Surrogate-model predictions for possibly hypothetical materials (not calculations).

amorphous Zn0.43In0.36Al0.21O1.29 | ML-DFT-r2SCAN (remark: a learned potential made the glass) | εs 13.1
amorphous silicon aluminum boron oxynitride (Si0.76Al0.21B0.03O1.742N0.092) | ML-DFT-r2SCAN (remark: a learned potential made the glass) | εs 4.51
amorphous Hf0.67Sc0.18Al0.15O1.84 | ML-DFT-r2SCAN (remark: a learned potential made the glass) | εs 18.0
amorphous Ti0.36La0.23Zr0.23Nb0.18O1.98 | ML-DFT-r2SCAN (remark: a learned potential made the glass) | εs 25.5
amorphous Hf0.41La0.38Zr0.21O1.81 | ML-DFT-r2SCAN (remark: a learned potential made the glass) | εs 22.6
amorphous Nb0.6Ti0.21Si0.19O2.3 | ML-DFT-r2SCAN (remark: a learned potential made the glass) | εs 18.4
amorphous Si64Al20La11Cr5 oxynitride with 24% N | ML-DFT-r2SCAN (remark: a learned potential made the glass) | εs 8.4
amorphous zirconium lanthanum hafnium oxynitride (Zr0.37La0.34Hf0.29O0.663N0.778) | ML-DFT-r2SCAN (remark: a learned potential made the glass) | εs 26.9
amorphous W0.3Zn0.28Ga0.21Ge0.21O1.92 | ML-DFT-r2SCAN (remark: a learned potential made the glass) | εs 9.9
amorphous Si0.73Mg0.2Ge0.07O1.8 | ML-DFT-r2SCAN (remark: a learned potential made the glass) | εs 5.04
amorphous Sb0.46Sn0.44Se0.1 | ML-DFT-r2SCAN (remark: a learned potential made the glass) | εs 36.0
amorphous Zr0.62Ti0.26W0.12O2.12 | ML-DFT-r2SCAN (remark: a learned potential made the glass) | εs 23.0
amorphous Sn0.52Ge0.31In0.17O1.92 | ML-DFT-r2SCAN (remark: a learned potential made the glass) | εs 13.0
amorphous Ta0.62Mg0.22Al0.14Hf0.02O2.02 | ML-DFT-r2SCAN (remark: a learned potential made the glass) | εs 15.4
amorphous Hf68Mo32 oxide | ML-DFT-r2SCAN (remark: a learned potential made the glass) | εs 16.9
amorphous SiCNH (atomic ratio Si:C:N:H = 58:20:12:10, density 2.690 g/cm³) | ML-DFT-r2SCAN (remark: a learned potential made the glass) | εs 14.3
amorphous Si64Al30B6 oxynitride with 69% N | ML-DFT-r2SCAN (remark: a learned potential made the glass) | εs 8.2
amorphous tungsten-germanium-selenium (20 at.% W, 40 at.% Ge and 40 at.% Se) | ML-DFT-r2SCAN (remark: a learned potential made the glass) | εs 18.2
amorphous Ta0.43Sn0.31Nb0.26O2.34 | ML-DFT-r2SCAN (remark: a learned potential made the glass) | εs 17.3
amorphous SiNH (atomic ratio Si:N:H = 47:20:33, density 2.160 g/cm³) | ML-DFT-r2SCAN (remark: a learned potential made the glass) | εs 9.2
amorphous zinc indium tin oxide (In/(Zn+In+Sn) = 0.37, Sn/(Zn+In+Sn) = 0.15) | ML-DFT-r2SCAN (remark: a learned potential made the glass) | εs 14.9
amorphous lutetium oxynitride (LuO1.186N0.209) | ML-DFT-r2SCAN (remark: a learned potential made the glass) | εs 16.7
amorphous Te0.46Si0.3Sb0.24 | ML-DFT-r2SCAN (remark: a learned potential made the glass) | εs 17.7
amorphous Ti45Al28Hf27 oxide | ML-DFT-r2SCAN (remark: a learned potential made the glass) | εs 19.5
amorphous B45Si33Al22 oxide | ML-DFT-r2SCAN (remark: a learned potential made the glass) | εs 4.16
amorphous Hf0.47Zr0.42Y0.11O1.94 | ML-DFT-r2SCAN (remark: a learned potential made the glass) | εs 21.3
amorphous lanthanum aluminum oxynitride (La0.87Al0.13O1.091N0.273) | ML-DFT-r2SCAN (remark: a learned potential made the glass) | εs 26.5
amorphous P0.49Al0.44Mg0.07O1.96 | ML-DFT-r2SCAN (remark: a learned potential made the glass) | εs 5.23
amorphous silicon magnesium oxynitride (Si0.63Mg0.37O0.765N0.577) | ML-DFT-r2SCAN (remark: a learned potential made the glass) | εs 8.4
amorphous zirconium aluminum oxynitride (Zr0.9Al0.1O1.232N0.479) | ML-DFT-r2SCAN (remark: a learned potential made the glass) | εs 26.0
amorphous In0.7P0.18Ge0.12O1.74 | ML-DFT-r2SCAN (remark: a learned potential made the glass) | εs 12.9
amorphous Se0.73Ge0.22As0.05 | ML-DFT-r2SCAN (remark: a learned potential made the glass) | εs 8.0